Formula, Space group, Case, Method, Remark, (+/0) level's depth below the conduction band minimum [eV]
AsNF2, Cmc21, point defect S_N, ML-r2SCAN+rVV10 with HSE06 band edges, further charges may be stable, 3.07